Calculated results with some random noise added

When Sc on Al's site next to Ti on Al's site in wurtzite AlN (P63mc) is calculated with approximate HSE06, the binding energy of the complex (Sc_Al× + Ti_Al′ → (Sc_Al-Ti_Al)′, positive if bound) is 0.16 eV.